Learned estimates of DFT results for materials that may not exist (not first-principles results):

We ran ML-r2SCAN with HSE06 band edges on the F$_{O}$ defect in Ca$_{3}$(PO$_{4}$)$_{2}$ (TCP) (space group R$\bar{3}$m) (remark: further charges may be stable) and found that its ε(0/1−) − E$_{v}$ is 4.85 eV.

We ran ML-HSE on the N$_{Te}$ defect in Al$_{2}$Ag$_{2}$Te$_{3}$S (space group C2) (remark: further charges may be stable) and found that its ε(0/1−) − E$_{v}$ is 0.05 eV.

When the C$_{W}$ defect in WMgC$_{2}$ (space group Pna2$_{1}$) is calculated with ML-r2SCAN with HSE06 band edges (remark: further charges may be stable), the ε(0/1−) − E$_{v}$ is 1.32 eV.

When Al on Ge's site in Ag4PdGe2S7 (space group Cc) is calculated with ML-r2SCAN with HSE06 band edges (remark: further charges may be stable), the ε(0/1−) − E$_{v}$ is 0.14 eV.

When the Cr$_{Bi}$ defect in Bi$_{2}$BaO$_{6}$ (space group P$\bar{3}$1m) is calculated with ML-HSE (remark: further charges may be stable), the ε(0/1−) − E$_{v}$ is 2.13 eV.

We ran ML-HSE on the Ge$_{S}$ defect in Au$_{2}$GeS$_{3}$ (space group Cmc2$_{1}$) (remark: further charges may be stable) and found that its ε(0/1−) − E$_{v}$ is 0.96 eV.

When the Li$_{Sr}$ defect in ordered Ba$_{0.25}$Sr$_{0.75}$O (space group Cmmm) is calculated with ML-r2SCAN with HSE06 band edges (remark: further charges may be stable), the ε(0/1−) − E$_{v}$ is 0.71 eV.

When Mg on Zn's site in ZnAl2Te4 (space group I-4) is calculated with ML-r2SCAN+rVV10 with HSE06 band edges (remark: further charges may be stable), the ε(0/1−) − E$_{v}$ is 2.46 eV.

We ran ML-r2SCAN with HSE06 band edges on the Ir$_{O}$ defect in ordered Mg$_{0.25}$Zn$_{0.75}$O (space group Pmn2$_{1}$) (remark: further charges may be stable) and found that its ε(0/1−) − E$_{v}$ is 2.68 eV.

When the Rb$_{Ba}$ defect in BiLaBa$_{2}$O$_{6}$ (space group C2/m) is calculated with ML-r2SCAN with HSE06 band edges (remark: further charges may be stable), the ε(0/1−) − E$_{v}$ is 0.86 eV.

We ran ML-HSE on Ag on Hg's site in CsHgAlSe3 (space group P21/c) (remark: further charges may be stable) and found that its ε(0/1−) − E$_{v}$ is 0.70 eV.

We ran ML-r2SCAN with HSE06 band edges on the V$_{Dy}$ defect in Ag$_{3}$Dy$_{3}$Sb$_{4}$ (space group C2/m) (remark: further charges may be stable; 4f levels left out) and found that its ε(0/1−) − E$_{v}$ is 0.01 eV.